Learned estimates of DFT results for known or invented materials (not simulated directly).

We ran ML-r²SCAN+rVV10 on Si53C47 glass (mass density 2.594 g cm⁻³) (remark: a learned potential made the glass) and found that its E is 232 GPa.

We ran ML-r²SCAN+rVV10 on amorphous Ta84Sc16 oxide (remark: a learned potential made the glass) and found that its E is 96 GPa.

We ran ML-r²SCAN+rVV10 on (SiO2)0.6(BaO)0.35(MgO)0.05 glass (remark: a learned potential made the glass) and found that its E is 56 GPa.

When amorphous Ba41Al27Hf24Si8 oxide is calculated with ML-r²SCAN+rVV10 (remark: a learned potential made the glass), the E is 67 GPa.